| Formula | Symmetry | System | Functional | Result |
|---|---|---|---|---|
| LiTi63 | Fmm2 | (100) surface | ML-RPBE | adsorption energy of O by RPBE -3.32 eV |
| Mn5Ba2 | #12 | (100) surface plane | ML-RPBE | adsorption energy of O by RPBE -2.00 eV |
| SrZn3Al2 | Pnma | (101) surface | an ML model of the study of adsorption in HSE06+D4 (starting from r2SCAN's structures) | adsorption energy of H by HSE06+D4 -0.46 eV |
| MoNiBi4 | P21212 | (112) surface | an ML model of the study of adsorption in HSE06+D4 (starting from r2SCAN's structures) | adsorption energy of F by HSE06+D4 -0.82 eV |